Dy3Y2Zn3 in P-62m by ML-r²SCAN → Drude plasma energy (maximum over directions) 3.07 eV
HfScAu in P4/mmm by ML-r²SCAN → imaginary permittivity ε″ at 633 nm 19.6
Ba2Ca2BiSbSe in I4mm by ML-r2SCAN+rVV10 shifted to the HSE06 gap → theoretical maximum power conversion efficiency of a 0.5 μm thick solar cell from direct absorption 28.4 %
Ca3RhCu in Pmmn by ML-r²SCAN → σ_abs/V for a small spherical nanoparticle in water at λ = 700–1350 nm 7.44 μm²/μm³